| Formula | Space group | Method | Gravimetric heat capacity at constant volume (298 K) [J g⁻¹ K⁻¹] |
|---|---|---|---|
| CaCuP$_{4}$O$_{12}$ | #15 | ML-r2SCAN | 0.679 |
| Ba$_{2}$Pt$_{2}$Zn | #71 | ML-r2SCAN | 0.168 |
| K$_{3}$Sr$_{2}$F$_{7}$ | #149 | ML-r2SCAN | 0.656 |
| K$_{2}$S | #62 | ML-r2SCAN+rVV10 | 0.659 |
| Ti$_{5}$MnTeRuC$_{2}$ | #5 | ML-r2SCAN+rVV10 | 0.382 |
| MnSc$_{2}$O$_{4}$ | #227 | ML-r2SCAN+U | 0.648 |
| C$_{16}$H$_{12}$N$_{2}$O$_{5}$ | #2 | ML-r2SCAN | 1.04 |
| Ca$_{14}$CoMnO$_{16}$ | #123 | ML-r2SCAN+U | 0.717 |